compound; space group; method; interband ε2 at 0.75 eV
monoclinic Ca3MgAl4In3Ni; P2; ML-r²SCAN; 35.3
orthorhombic Ba12Ga3Sb; Pmmm; ML-r²SCAN; 27.3
monoclinic Ti6In2Cu14Ge4C; Cm; ML-r²SCAN; 38.9
MgRuIr; Imma; ML-r²SCAN; 50.4